A v(Ra)⁰ center in Ra₆S₅ [C2/m] (radium chemical potential at its upper limit) was studied in ML-r²SCAN+rVV10, where its formation enthalpy equals 1.37 eV.

Within ML-r²SCAN+U, a (001)-oriented AlWO₄ surface [P-42₁m] is found to have an ionization potential of 5.20 eV.

Within ML-HSE06+SOC, the InAlP (In content 56.25%)/InGaAs (In content 43.75%) heterojunction, coherently strained to (001)-oriented InP (remark: this method failed a lab check) is found to have a conduction-band offset (In₀.₄₃₇₅Ga₀.₅₆₂₅As minus In₀.₅₆₂₅Al₀.₄₃₇₅P) of -0.69 eV.

Within ML-DFT (r2SCAN), a (100)-oriented MgGa₃Al surface [Cmce] is found to have a specific surface energy of 0.72 J/m².

Within ML-r²SCAN+rVV10 with HSE06 band edges, tetragonal NiF₂(100)/orthorhombic RuGa₂(010) is found to have a valence-band offset (NiF₂ minus RuGa₂) of -3.62 eV.

CdMgS₂ [Pmc2₁] was studied in ML-DFT (r2SCAN), where its hole effective mass m_h* equals 1.41 m_e.

Within ML-DFT (r2SCAN), Ta₅Cr₁₀Fe₆B₃ [P-1] (remark: without LO-TO splitting) is found to have a highest phonon wavenumber at q = 0 (without LO–TO splitting) of 616 cm-1.

Within ML-DFT (r2SCAN), the (0001) surface of Ir6Sb5S2 [R-3m] is found to have a workfunction of 4.86 eV.

Within ML-r²SCAN+rVV10 with HSE06 band edges, monolayer WSi2N4 on Ru(10-10) (remark: this method failed a lab check) is found to have an n-SBH of 0.64 eV.

Within ML-r²SCAN+rVV10, a (001)-oriented TlPbPS₄ surface [Pnma] is found to have an ionization potential of 5.44 eV.

Within ML-r²SCAN+rVV10 with HSE06 band edges, F-43m SiC(100) on F-43m HfPdSn(110), fit 2 is found to have a valence-band offset (SiC minus HfPdSn) of -1.37 eV.

The (120) surface of Zr4Re3Al [Pmmm] was studied in an ML model of the study of adsorption in HSE06 (starting from r²SCAN's structures), where its H adsorption energy (HSE06) equals -1.35 eV.

Within ML-r²SCAN+rVV10 with HSE06 band edges, monolayer MoTe2 on Pd(110) (remark: this method failed a lab check) is found to have an n-SBH of 0.85 eV.

Within ML-HSE06+SOC, In0.125Al0.125Ga0.75As/GaAs0.75P0.25 on GaAs0.75Sb0.25(001) (remark: this method failed a lab check) is found to have a valence-band offset (In₀.₁₂₅Al₀.₁₂₅Ga₀.₇₅As minus GaAs₀.₇₅P₀.₂₅) of -0.06 eV.

amorphous Co66Fe27B4Zr3 was studied in ML-DFT (r2SCAN) (remark: a learned potential made the glass; the modulus is about 15% above a fully relaxed glass's), where its Young's modulus E equals 155 GPa.

a (110)-oriented Ca₂ThO₄ surface [Pbam] (from the bulk band edges) was studied in ML-hybrid DFT (HSE06), where its ionization potential equals 4.79 eV.

Within ML-r²SCAN with HSE06 band edges, a Cr(Nb) center in scheelite lanthanum orthoniobate (remark: further charges may be stable) is found to have a (+/0) thermodynamic transition level above the valence band edge of 2.51 eV.

Be₂Cd₃CoSe₃S₃ [R3m] was studied in ML-DFT (r2SCAN) (remark: without LO-TO splitting), where its highest phonon wavenumber at q = 0 (without LO–TO splitting) equals 532 cm-1.

a (100)-oriented ScZnGe surface [Pnma] was studied in ML-RPBE, where its RPBE ΔE_ads(*S) equals -2.45 eV.

the In₀.₃₇₅Ga₀.₆₂₅As₀.₀₆₂₅Sb₀.₉₃₇₅/GaSb heterojunction, coherently strained to (001)-oriented In₀.₁₂₅Al₀.₈₇₅Sb was studied in ML-HSE06+SOC (remark: this method failed a lab check), where its conduction-band offset (GaSb minus In₀.₃₇₅Ga₀.₆₂₅As₀.₀₆₂₅Sb₀.₉₃₇₅) equals 0.16 eV.

Within an ML model of a learned potential, amorphous Si₀.₇₇Mg₀.₂₃O₁.₇₇ is found to have a ρ_mass of 2.32 g/cm^3.

Within ML-DFT (r2SCAN), the (001) surface of SrMgTiO4 [Pnma] is found to have a specific surface energy of 0.93 J/m².

Within ML-DFT (r2SCAN), a (10-13)-oriented NbMoN₂ surface [P6₃/mmc] is found to have a workfunction of 3.90 eV.

Within ML-r²SCAN+rVV10, bilayer CdHI (remark: this method failed a lab check) is found to have an interfacial work of separation of 0.206 J/m².